Machine-learning estimates, not calculations

compound  functional  remark  work of separation [J/m²]
WSi2(001)/NbTe4(110) interface  ML-r²SCAN+rVV10  -  1.01
Ga(100)/Mg2Ge(111) interface  ML-r²SCAN+rVV10  this method failed a lab check: work of separation  1.12
Cu(110)/PdSe2(001) interface  ML-r²SCAN+rVV10  this method failed a lab check: work of separation  1.41
SrSn(111)/NbC(100) interface  ML-r²SCAN+rVV10  -  1.11
NiB(110)/Bi2Ru2O7(100) interface  ML-r²SCAN+rVV10  -  1.78
P4/mmm Ba2Nb5O9(001) on P6/mmm TaB2(10-11)  ML-r²SCAN+rVV10  -  1.49
Au(111)/BaCu4S3(010) interface  ML-r²SCAN+rVV10  this method failed a lab check: work of separation  0.74
Ba2BiSbO6(11-20)/tetragonal GeO2(110) interface  ML-r²SCAN+rVV10  -  1.12
IrSi(101)/Cu3Sn(100) interface  ML-r²SCAN+rVV10  -  2.48
Ho(0001)/VIr3(111) interface  ML-r²SCAN+rVV10  -  4.35
cubic SrZrO3(110)/tetragonal BaTiO3(100) interface  ML-r²SCAN+rVV10  -  1.57
Sc(0001)/Ti2N(110) interface  ML-r²SCAN+rVV10  this method has passed no lab check, and failed one on pairs that react  2.77
VNi3(001)/HgF2(111) interface  ML-r²SCAN+rVV10  this method failed a lab check: work of separation  3.26
Be(0001)/Ta-terminated TaB2(0001) interface  ML-r²SCAN+rVV10  this method has passed no lab check, and failed one on pairs that react  4.52
Ni3P(110)/Ru(10-11) interface  ML-r²SCAN+rVV10  -  3.81
trigonal Si3N4(10-10)/BeTe(110) interface  ML-r²SCAN+rVV10  -  1.85
Al2TiO5(011)/RbDyS2(0001) interface  ML-r²SCAN+rVV10  -  0.25
Pt3Sn(111) on SnO2(100) (rutile structure)  ML-r²SCAN+rVV10  this method failed a lab check: a work of adhesion's change between two substrates  1.26
Fm-3m Au(100) on Pm-3m TmAu(111)  ML-r²SCAN+rVV10  -  3.14
Be(0001)/K2Se(111) interface  ML-r²SCAN+rVV10  this method failed a lab check: work of separation  0.44
CuAl(001)/CuInTe2(001) interface  ML-r²SCAN+rVV10  this method failed a lab check: work of separation  1.56
P63/mcm Zr5Si3(0001) on I222 Ag2BaSnS4(010)  ML-r²SCAN+rVV10  this method failed a lab check: work of separation  2.4
Ti3Al(10-10)/PdGe(011) interface  ML-r²SCAN+rVV10  -  3.01
Nb5N6(0001)/Ta5N6(0001) interface  ML-r²SCAN+rVV10  -  5.54
Pm-3n Mo3Ga(100) on F-43m BeSe(100)  ML-r²SCAN+rVV10  this method failed a lab check: work of separation  2.3
hexagonal C(0001)/Hf2N2S(0001) interface  ML-r²SCAN+rVV10  this method failed a lab check: work of separation  0.42
P213 PtAl(111) on Fm-3m Cu(111)  ML-r²SCAN+rVV10  -  3.21
NiSb2(010)/AlInN2(100) [wurtzite (11-20)] interface  ML-r²SCAN+rVV10  this method failed a lab check: work of separation  1.14
TlInSe2(100)/GeS2(001) interface  ML-r²SCAN+rVV10  -  0.19
I4/mmm WSi2(101) on P63/mmc Co(0001)  ML-r²SCAN+rVV10  -  4.31
ScPt(110)/TiAl(001) interface  ML-r²SCAN+rVV10  -  3.74
TaC(100)/TbHg(110) interface  ML-r²SCAN+rVV10  -  2.16